ML estimates for real and hypothetical materials.

- Ni(111) coating on β-gallia-structured Ga2O3(100): ML-r2SCAN+rVV10 equilibrium interfacial distance d0 2.15 Å
- tetragonal Cu2NdS8Sc2Y (No. 129): ML-DFT (r2SCAN) CIELAB lightness 56.8
- trigonal GeLaSi2 (No. 164): ML-DFT (r2SCAN) real dielectric function ε1(633 nm) 1.4
- orthorhombic Hf2Si2Ti (No. 65): ML-DFT (r2SCAN) Fermi-level density of states g(EF) in the presence of SOC 0.469 per eV per atom